Estimates from a network trained on simulations for real and hypothetical materials (not calculations)

With ML-HSE06, we obtain for RhMn in I41/amd, #141 a predicted band gap of 0.00 eV.

Calculations on Rb2HgO2 in I4/mmm, #139 with ML-HSE06 yield a predicted band gap of 3.49 eV.

Calculations on CsInO2 in R-3m, #166 with ML-HSE06 yield a predicted band gap of 3.37 eV.

Calculations on Rb3Pu2ThS6 in C2/m, #12 with ML-HSE06 yield a predicted band gap of 0.00 eV.

Calculations on ZrSnTe3 in R-3, #148 with ML-HSE06+D3 yield a predicted band gap of 0.36 eV.

Calculations on Ga4V2O11 in P213, #198 with ML-GW (G₀W₀@r2SCAN) yield a predicted band gap of 5.61 eV.

Calculations on Sc2MnGeO8 in I-42m, #121 with ML-DD-r2SCANH with spin-orbit coupling yield a predicted band gap of 1.48 eV.

With ML-HSE06 with spin-orbit coupling, we obtain for AgHg2TaTe4 in P-42m, #111 a predicted band gap of 1.16 eV.

With ML-HSE06, we obtain for FrOs2O6 in Fd-3m, #227 a predicted band gap of 0.00 eV.

With ML-HSE06, we obtain for Ru2VO6 in P42/mnm, #136 a predicted band gap of 0.55 eV.

With ML-DD-r2SCANH with spin-orbit coupling, we obtain for Sn2Pb3S4O6 in Fm-3m, #225 a predicted band gap of 2.05 eV.

With ML-HSE06, we obtain for RbSrNpO4 in I4mm, #107 a predicted band gap of 2.74 eV.

Calculations on Ba2Sr6MnHf7O24 in Cmm2, #35 with ML-HSE06 yield a predicted band gap of 3.62 eV.

With ML-HSE06, we obtain for LiTlMgSe2 in C2/m a predicted band gap of 2.29 eV.

Calculations on Na2SbLaF8 in I-4m2 with ML-HSE06 yield a predicted band gap of 5.89 eV.

Calculations on NaLiCe2O6 in P21/c, #14 with ML-HSE06 yield a predicted band gap of 3.15 eV.

With ML-HSE06, we obtain for Fr2K4AlPb3F21 in C2/c, #15 a predicted band gap of 5.21 eV.

Calculations on BaLaTaO5 in P-1, #2 with ML-HSE06 yield a predicted band gap of 5.09 eV.

With ML-HSE06, we obtain for FrLi2Ca2Pa3F22 in I-4, #82 a predicted band gap of 6.41 eV.

With ML-HSEsol, we obtain for Pb2Mg15Cd8Se23 in P1 a predicted band gap of 1.56 eV.

Calculations on C2S3 in P21/c, #14 with ML-HSE06+D3 yield a predicted band gap of 2.72 eV.

With ML-HSE06, we obtain for Rb3Pb2PaSe6 in C2/m, #12 a predicted band gap of 2.42 eV.

With ML-GW (G₀W₀@r2SCAN), we obtain for TeS3 in R-3c, #167 a predicted band gap of 0.80 eV.

Calculations on K3Ca2NpTe6 in C2/m, #12 with ML-HSE06 yield a predicted band gap of 0.67 eV.